Estimated by a model fitted to DFT

formula & functional & remark & work of separation W$_{sep}$ [J m⁻²] \\
\hline
R$\bar{3}$ Pd$_{20}$Te$_7$(11$\bar{2}$0)/P4/nmm Ba$_2$OTe(001) stack & ML-r2SCAN+rVV10 & this method failed a lab check: work of separation & 0.87 \\
Fd-3m Ag2MoO4(111) on P42/nmc ZrO2(101) & ML-r2SCAN+rVV10 & - & 1.24 \\
Pm$\bar{3}$m TaIr$_3$(111)/Fm$\bar{3}$m NaCl(100) stack & ML-r2SCAN+rVV10 & this method failed a lab check: work of separation & 0.44 \\
Fm$\bar{3}$m SrO(100)/R$\bar{3}$m Cs$_2$O(0001) stack & ML-r2SCAN+rVV10 & - & 0.23 \\
P42/nmc HfO2(001) on Fm-3m SrCl2(111) & ML-r2SCAN+rVV10 & - & 0.41 \\
Pnma SnS(100) on P4mm BaTiO3(210) & ML-r2SCAN+rVV10 & - & 0.8 \\
P$\bar{3}$m1 CaMg$_2$N$_2$(0001)/P4$_2$/ncm AuI(001) stack & ML-r2SCAN+rVV10 & - & 0.35 \\
Im-3m K(110) on Cmcm TaB(001) & ML-r2SCAN+rVV10 & - & 0.98 \\